Estimates for ideal, clean interfaces

Compound, Method, Remark, Work of separation [J m⁻²]
tetragonal Nb4N5 (001)/SiO2 (001) (P4_12_12), ML-r²SCAN+rVV10, this method failed a lab check: work of separation, 2.58
cubic LuMg (110)/half-Heusler ZrCoBi (110), ML-r²SCAN+rVV10, this method failed a lab check: work of separation, 2.41